Rough figures, taken from calculations and perturbed at random

{"compound": "monoclinic hafnia", "space_group": "P2₁/c, no. 14", "system": "substitutional W on the Hf site next to the O vacancy (WHf–VO)", "method": "approximate HSE06 hybrid DFT", "transition level above valence band (+2/+1) [eV]": 3.11}